{"formula": "SrNb6Sn6", "sg": "Amm2, orthorhombic", "xc": "ML-r2SCAN", "C13 [GPa]": 60}
{"formula": "InAsSe4", "sg": "I-4, tetragonal", "xc": "ML-r2SCAN+rVV10", "E_ZPE [meV atom⁻¹]": 26.6}
{"formula": "Ca2TaAl12Cu65", "sg": "P-31m", "xc": "ML-r2SCAN", "spectral width of the hyperbolic regime [eV]": 0.000}
{"formula": "CuCdSnO4", "sg": "Pnma, orthorhombic", "xc": "ML-r2SCAN+U+rVV10", "E(lowest non-FM order) − E(FM) [meV per magnetic atom]": -6}
{"formula": "Sn5Te4O", "sg": "I4/mmm, tetragonal", "xc": "ML-r2SCAN+rVV10", "Pugh's ratio B/G": 1.78}
{"formula": "BaCaMnO(PO4)2", "sg": "P21/c, monoclinic", "xc": "ML-r2SCAN+U shifted to the HSE06 gap", "Δn(589 nm)": 0.095}
{"formula": "CuZr2O5", "sg": "P1", "xc": "ML-r2SCAN shifted to the HSE06 gap", "Δn(589 nm)": 0.224}
{"formula": "NiOSi2", "sg": "Pmmn", "xc": "ML-r2SCAN", "plasmonic quality factor −ε1/ε2 at 633 nm": 0.01}